In (101) bonded to Pt$_{2}$Si (112) by ML-r2SCAN+rVV10 (remark: this method failed a lab check) => work of separation 2.07 J/m2
Pt (001) bonded to ε-TaN-structured TaN (11−20) by ML-r2SCAN+rVV10 (remark: this method failed a lab check) => work of separation 2.90 J/m2
Pd(001) on PbO(001) (litharge structure) by ML-r2SCAN+rVV10 (remark: this method failed a lab check) => work of separation 1.35 J/m2
Ag (111) bonded to MgSiN$_{2}$ (100) by ML-r2SCAN+rVV10 (remark: this method failed a lab check) => work of separation 1.32 J/m2
Pb (111) bonded to NaF (001) by ML-r2SCAN+rVV10 (remark: this method failed a lab check) => work of separation 0.25 J/m2
Pt (001) bonded to Ta-terminated TaB$_{2}$ (0001) by ML-r2SCAN+rVV10 (remark: this method failed a lab check) => work of separation 6.31 J/m2
Ir (001) bonded to Y-terminated YB$_{2}$ (0001) by ML-r2SCAN+rVV10 (remark: this method failed a lab check) => work of separation 5.11 J/m2
Zr (0001) bonded to ZnGa$_{2}$O$_{4}$ (001) by ML-r2SCAN+rVV10 (remark: this method failed a lab check) => work of separation 2.96 J/m2
CoAl (110) bonded to CaTiO$_{3}$ (100) by ML-r2SCAN+rVV10 (remark: this method failed a lab check) => work of separation 1.27 J/m2
K (110) bonded to graphite-structured C (0001) by ML-r2SCAN+rVV10 (remark: this method failed a lab check) => work of separation 0.51 J/m2
Zn (0001) bonded to Ti$_{2}$N (111) by ML-r2SCAN+rVV10 (remark: this method failed a lab check) => work of separation 2.08 J/m2
CuPd(110) on ThO2(111) (fluorite structure) by ML-r2SCAN+rVV10 (remark: this method failed a lab check) => work of separation 1.25 J/m2
Ga (010) bonded to Al-terminated Ti$_{2}$AlC (0001) by ML-r2SCAN+rVV10 (remark: this method failed a lab check) => work of separation 2.06 J/m2
Bi (0001) bonded to MgAl$_{2}$O$_{4}$ (001) by ML-r2SCAN+rVV10 (remark: this method failed a lab check) => work of separation 0.31 J/m2
RuAl (110) bonded to Si-terminated La$_{2}$SiO$_{5}$ (010) by ML-r2SCAN+rVV10 (remark: this method failed a lab check) => work of separation 1.05 J/m2
NiAl(110) on Ti-ended Ti2SnC(0001) (211 MAX structure) by ML-r2SCAN+rVV10 (remark: this method failed a lab check) => work of separation 4.16 J/m2